Surrogate-model predictions for known or invented materials (not calculations)

O₆H₃₈B₂ZrN₁₈ [#148] was studied in ML-r2SCAN+rVV10, where its formation energy equals -0.61 eV/atom.
Within ML-DD-RSH-CAM, a Fe dopant on a Sn site in tin(II) selenide [#62] (remark: further charges may be stable) is found to have a (−1/0) charge transition level above the VBM of 0.90 eV.
Within ML-r2SCAN+rVV10, an orthorhombic TiSi(001)/cubic Cs₂SnCl₆(111) junction (remark: this method failed a lab check) is found to have an interfacial work of separation of 0.81 J/m2.
monolayer PbI2 on Au(111) was studied in ML-r2SCAN+rVV10, where its unrelaxed work of adhesion equals 0.40 J/m2.
CdS0.375Se0.5625Te0.0625/Zn0.5625Mg0.4375S0.4375Te0.5625 on Zn0.125Cd0.875Se(001) was studied in ML-HSE06 + spin-orbit coupling (remark: this method failed a lab check), where its conduction band lineup (Zn₀.₅₆₂₅Mg₀.₄₃₇₅S₀.₄₃₇₅Te₀.₅₆₂₅ measured from CdS₀.₃₇₅Se₀.₅₆₂₅Te₀.₀₆₂₅) equals 1.14 eV.
Mg9Zn3As8 [C2/c] was studied in ML-DD-r2SCANH with spin-orbit coupling, where its estimated energy gap equals 1.38 eV.
Within ML-DFT (r2SCAN), the (021) surface of Co2NiAl [Cmcm] is found to have a surface energy of 2.42 J/m2.
glassy Ta–P–Se–S (19 at.% Ta, 35 at.% P, 25 at.% Se and 21 at.% S) was studied in ML-r2SCAN+rVV10 (remark: a learned potential made the glass), where its modulus of elasticity in tension equals 32.9 GPa.
Within ML-r2SCAN+U, Na₃Ni₂GaO₆ [#12] is found to have a formation energy of -1.60 eV/atom.
ZnB₃N₄ [#215] was studied in ML-r2SCAN+rVV10, from the Fermi surface, where its average plasma frequency equals 3.52 eV.
The (111) surface of Sr2TiO4 [Pmc21] was studied in ML-DFT (r2SCAN), where its surface energy equals 0.96 J/m2.
Within ML-DFT (r2SCAN), Ca₂CoSi₂ [#127] is found to have a modulus of rigidity (G) of 48.9 GPa.
Within ML-DFT (r2SCAN), amorphous As40Mg30Al30 oxide (remark: a learned potential made the glass) is found to have a ΔEf of -2.59 eV/atom.
the AgSbO₃/KNbO₃ interface grown on BiSc₀.₇₅In₀.₂₅O₃(001) was studied in an ML model of a dielectric-dependent hybrid + spin-orbit coupling (remark: this method failed a lab check), where its conduction band lineup (KNbO₃ measured from AgSbO₃) equals 1.34 eV.
Sr₃Al₃Ir₂Ru₅ [#10] was studied in ML-DFT (r2SCAN), where its estimated energy gap equals 0.00 eV.
Within ML-r2SCAN+rVV10, WSi₂(110)/ML SnSe₂ is found to have an unrelaxed work of adhesion of 2.58 J/m2.
Within ML-hybrid DFT (HSE06), MgMn₂F₆ [#136] is found to have an optical permittivity ε_opt of 2.13.
Ba₄SrGe₂N₆ [#9] was studied in ML-DFT (r2SCAN), where its formation energy equals -0.76 eV/atom.
Within ML-r2SCAN+rVV10 with HSE06 band edges, monolayer TiS3 on HfN(100) (remark: this method failed a lab check) is found to have a Schottky barrier Φn of 0.07 eV.
Within ML-r2SCAN+U, Ca₅V₃Ni₂O₁₅ [#215] is found to have a modulus of rigidity (G) of 54 GPa.
Within ML-r2SCAN+rVV10, Fr2LiInCl6 [Fm-3m] is found to have a hole effective mass mp* of 2.20 m₀.
Sr₃Al₂As₂P₂(101̄) surface [#15] (from the bulk band edges) was studied in ML-DFT (r2SCAN), where its ionization potential equals 3.78 eV.
Within ML-r2SCAN with HSE06 band edges, a P dopant on a Si site in Ag₂HgSiS₄ [#121] (growth conditions most conducive to defect formation) (remark: further charges may be stable) is found to have an E_form (EF at midgap) of 0.21 eV.
the In₀.₅₆₂₅Al₀.₄₃₇₅As₀.₈₇₅Sb₀.₁₂₅/InₓAl₁₋ₓAs (x = 0.4375) interface grown on InP(001) was studied in ML-HSE06 + spin-orbit coupling (remark: this method failed a lab check), where its conduction band lineup (In₀.₄₃₇₅Al₀.₅₆₂₅As measured from In₀.₅₆₂₅Al₀.₄₃₇₅As₀.₈₇₅Sb₀.₁₂₅) equals 0.19 eV.
Within ML-r2SCAN on a learned potential's paths, Al hopping between interstitial positions in Ti₃Al₄C₆ [#166] (path: the easiest) is found to have a diffusion energy barrier of 0.94 eV.
glassy silicon hafnium oxide (Si₀.₅₃Hf₀.₄₇O₂) was studied in ML-DFT (r2SCAN) (remark: a learned potential made the glass), where its DC dielectric constant equals 8.6.
Ru3Zn2B2 [Cmmm] was studied in ML-DFT (r2SCAN) (remark: without LO-TO splitting), where its ω_max(Γ) equals 761 cm⁻¹.
a tetragonal W₅Si₃(100)/cubic Cu₃TaS₄(110) junction was studied in ML-r2SCAN+rVV10 (remark: this method failed a lab check), where its interfacial work of separation equals 1.76 J/m2.
Ca₅Au₃ [#193] was studied in ML-r2SCAN, quasi-harmonic to first order, where its r²SCAN orientation-averaged coefficient of linear thermal expansion at room temperature equals 17.8 ×10⁻⁶ K⁻¹.
Within ML-hybrid DFT (HSE06), FrCs₃Rb₂Sn₃S₉ [#2] is found to have an estimated energy gap of 3.44 eV.
O and V on each other's sites in V3O2 [Aem2] (charge: 0) was studied in ML-DFT (r2SCAN), where its formation energy of a pair of neighbouring anti-site defects equals 5.27 eV.
Nb and Y on each other's sites in BaYNb2O5 [P4/mmm] (charge: 0) was studied in ML-r2SCAN+U, where its formation energy of a pair of neighbouring anti-site defects equals 3.98 eV.